Machine-learning estimates, not calculations

## Pm(0001) covered by LaGa2(0001)
estimated r2SCAN+rVV10 results
W_sep: 2.59 J/m2

## BeO(0001)B covered by K2Se(111)
estimated r2SCAN+rVV10 results
W_sep: 1.28 J/m2

## Im-3m Nb(100) on I4/mmm PbF4(001)
estimated r2SCAN+rVV10 results
remark: this method failed a lab check: work of separation
W_sep: 6.68 J/m2

## P42/mnm V8N(100) on Pnma PtSi(100)
estimated r2SCAN+rVV10 results
W_sep: 4.51 J/m2

## RbCl(100) covered by TaC(100)
estimated r2SCAN+rVV10 results
remark: this method failed a lab check: work of separation
W_sep: 0.42 J/m2

## TaRu(111) covered by CaTi2O4(021)
estimated r2SCAN+rVV10 results
W_sep: 3.82 J/m2

## Zr5Si3(10-10) covered by Yb(100)
estimated r2SCAN+rVV10 results
W_sep: 2.03 J/m2

## P4/mmm NbIr(100) on Fm-3m Ac(111)
estimated r2SCAN+rVV10 results
W_sep: 3.69 J/m2

## Sb2AsS2(20-1) covered by TiB2(0001)
estimated r2SCAN+rVV10 results
remark: this method failed a lab check: work of separation
W_sep: 3.56 J/m2

## Mo5Ge3(110) covered by TiSe(10-10)
estimated r2SCAN+rVV10 results
W_sep: 2.32 J/m2

## P42/n Zr3Si(100) on Fm-3m Al(100)
estimated r2SCAN+rVV10 results
W_sep: 3.15 J/m2

## HfGe2(010) covered by LaPd3(100)
estimated r2SCAN+rVV10 results
W_sep: 3.31 J/m2

## Hf(0001)/Si-terminated A15-structured Mo3Si(110) interface
estimated r2SCAN+rVV10 results
remark: this method has passed no lab check, and failed one on pairs that react
W_sep: 4.08 J/m2

## Al(001)/Pb-terminated tetragonal perovskite-structured PbTiO3(100) interface
estimated r2SCAN+rVV10 results
remark: this method failed a lab check: a work of adhesion's change between two substrates
W_sep: 0.68 J/m2

## ZrTe(10-10) covered by TiO(001)
estimated r2SCAN+rVV10 results
W_sep: 1.19 J/m2

## SiS2(100) covered by YIr2(111)
estimated r2SCAN+rVV10 results
remark: this method failed a lab check: work of separation
W_sep: 1.6 J/m2